Machine-learning estimates, not calculations

{"formula": "4H-silicon carbide", "case": "Zn incorporated on the C sublattice adjacent to vanadium incorporated on the Si sublattice", "xc": "ML-HSE06", "binding energy (positive if they attract) (between neutral defects) [eV]": 1.77}
{"formula": "theta-aluminium oxide", "case": "(Zr_{Al} + Mo_{Al}) complex", "xc": "ML-HSE06", "remark": "shallow levels aren't counted", "transition level above valence band (+1/0) [eV]": 4.78}
{"formula": "monoclinic HfO2", "sg": "P21/c", "case": "P on O's site next to interstitial vanadium (V, which isn't a vacancy)", "xc": "ML-HSE06", "binding energy (positive if they attract) (P_O(-1) + vanadium_i(0) → P_O–vanadium_i(-1)) [eV]": 0.62}
{"formula": "AlAs (aluminum arsenide)", "case": "(Sc_{Al} + Lu_{Al}) complex", "xc": "ML-estimated HSE06", "binding energy (positive if they attract) (Lu_Al(0) + Sc_Al(0) → Lu_Al–Sc_Al(0)) [eV]": 0}
{"formula": "Si (silicon)", "case": "(Ni_{i} + Ti_{Si}) complex", "xc": "ML-HSE06", "binding energy (positive if they attract) (Ti_Si(0) + Ni_i(0) → Ti_Si–Ni_i(0)) [eV]": 0.15}
{"formula": "GaN (gallium(III) nitride)", "case": "(W_{Ga} + Sc_{Ga}) complex", "xc": "ML-predicted HSE06", "binding energy (positive if they attract) (Sc_Ga(0) + W_Ga(+3) → Sc_Ga–W_Ga(+3)) [eV]": 0.08}
{"formula": "antiferrodistortive strontium titanium oxide", "case": "(Se_{O} + Se_{O}) complex", "xc": "surrogate HSE06", "binding energy (positive if they attract) (Fermi level at the host's own trapped hole's level) [eV]": -1.44}
{"formula": "α-quartz silicon dioxide", "case": "(Na_{i} + v_{O}) complex", "xc": "ML-HSE06", "binding energy (positive if they attract) (between neutral defects) [eV]": 1.35}
{"formula": "ZrN", "sg": "Fm-3m", "case": "Cr migration by the vacancy mechanism, rock-salt, on Zr's site, paired with a vacancy of Zr", "xc": "ML-predicted r2SCAN", "migration barrier [eV]": 3.73}
{"formula": "monoclinic ordered Hf0.5Zr0.5O2", "sg": "Pc, #7", "case": "(Li_{i} + Ga_{Zr}) complex, an ordered alloy", "xc": "ML-HSE06", "binding energy (positive if they attract) (Ga_Zr(0) + Li_i(+1) → Ga_Zr–Li_i(+1)) [eV]": 0.45}
{"formula": "cubic scandium(III) oxide", "sg": "Ia-3, #206", "case": "(F_{O} + Cd_{Sc}) complex", "xc": "ML-estimated HSE06", "binding energy (positive if they attract) (Cd_Sc(-1) + F_O(+1) → Cd_Sc–F_O(0)) [eV]": 0.56}
{"formula": "2H-molybdenum(IV) sulfide", "case": "(Y_{Mo} + Sc_{Mo}) complex", "xc": "surrogate HSE06", "remark": "shallow levels aren't counted", "transition level above valence band (-3/-4) [eV]": 1.44}
{"formula": "diamond (carbon)", "case": "(Mn_{i} + S_{C}) complex", "xc": "estimated HSE06", "binding energy (positive if they attract) (S_C(0) + Mn_i(0) → S_C–Mn_i(0)) [eV]": 3.07}
{"formula": "monoclinic zirconium oxide", "sg": "P21/c, #14", "case": "(O_{Zr} + Al_{Zr}) complex", "xc": "ML-estimated HSE06", "binding energy (positive if they attract) (Al_Zr(-1) + O_Zr(+1) → Al_Zr–O_Zr(0)) [eV]": 0.84}
{"formula": "2H-tungsten disulphide", "case": "(Si_{S} + Nb_{W}) complex", "xc": "ML-estimated HSE06", "binding energy (positive if they attract) (between neutral defects) [eV]": 0.2}
{"formula": "MgO (magnesia)", "case": "(Li_{Mg} + C_{Mg}) complex", "xc": "ML-HSE06", "binding energy (positive if they attract) (C_Mg(+2) + Li_Mg(-1) → C_Mg–Li_Mg(+1)) [eV]": 1.46}
{"formula": "h-BN", "sg": "P63/mmc", "case": "Cd on B's site next to Lu on B's site", "xc": "estimated HSE06", "remark": "shallow levels aren't counted", "transition level above valence band (+1/0) [eV]": 1.17}
{"formula": "Ge (germanium)", "case": "(Cl_{i} + N_{Ge}) complex", "xc": "ML-HSE06", "binding energy (positive if they attract) (Fermi level at mid-gap) [eV]": 1.91}
{"formula": "beta-Si3N4", "sg": "P63/m", "case": "Sn on Si's site next to Zr on Si's site", "xc": "ML-HSE06", "remark": "shallow levels aren't counted", "transition level above valence band (+1/0) [eV]": 0}
{"formula": "hexagonal BeO (beryllia)", "sg": "P63mc, #186", "case": "migration of the C_{O}–v_{O} pair, wurtzite, -2 charge state", "xc": "ML-r2SCAN", "migration barrier [eV]": 5.19}
{"formula": "ZnTe", "sg": "F-43m", "case": "Cu migration by the vacancy mechanism, zinc-blende, on Zn's site, paired with a vacancy of Zn, charge -2", "xc": "ML-estimated r2SCAN", "migration barrier [eV]": 1.26}
{"formula": "anatase (titania)", "case": "(C_{i} + Ba_{Ti}) complex", "xc": "ML-HSE06", "binding energy (positive if they attract) (Ba_Ti(-2) + C_i(+1) → Ba_Ti–C_i(-1)) [eV]": 0.53}
{"formula": "romarchite (stannous oxide)", "case": "(Mn_{i} + Ga_{O}) complex", "xc": "surrogate HSE06", "binding energy (positive if they attract) (between neutral defects) [eV]": 1.31}
{"formula": "Au (gold)", "case": "vacancy-mediated vanadium diffusion on the Au sublattice", "xc": "ML-predicted r2SCAN", "migration barrier [eV]": 0.67}
{"formula": "GaAs (gallium(III) arsenide)", "case": "P interstitial migration, +3 charge state", "xc": "surrogate r2SCAN", "migration barrier [eV]": 1.21}
{"formula": "ZnO (zinc(II) oxide)", "case": "(N_{O} + Al_{Zn}) complex", "xc": "surrogate HSE06", "remark": "shallow levels aren't counted", "transition level above valence band (+1/0) [eV]": 0.57}
{"formula": "β-Ga2O3", "sg": "C2/m", "case": "Li on Ga's site next to interstitial O", "xc": "ML-estimated HSE06", "binding energy (positive if they attract) (Li_Ga(-2) + O_i(0) → Li_Ga–O_i(-2)) [eV]": 0.6}
{"formula": "tetragonal GeO2 (germanium oxide)", "sg": "P42/mnm, #136", "case": "Pd interstitial migration, rutile, neutral", "xc": "ML-predicted HSE06", "migration barrier [eV]": 0.41}
{"formula": "Cu2O", "sg": "Pn-3m", "case": "Ta on Cu's site next to interstitial Li", "xc": "ML-predicted HSE06", "remark": "shallow levels aren't counted", "transition level above valence band (+1/0) [eV]": 1.72}
{"formula": "monoclinic InGaZnO4 (IGZO)", "sg": "P2/m, #10", "case": "(W_{In} + W_{In}) complex, an ordered alloy", "xc": "ML-predicted HSE06", "remark": "shallow levels aren't counted", "transition level below conduction band (+3/+2) [eV]": 0.56}
{"formula": "tetragonal SnO2 (stannic oxide)", "sg": "P42/mnm, #136", "case": "Sc interstitial migration, rutile, +3 charge state", "xc": "estimated HSE06", "migration barrier [eV]": 0.6}
{"formula": "CdTe (cadmium telluride)", "case": "Re interstitial migration, neutral", "xc": "ML-r2SCAN", "migration barrier [eV]": 0.67}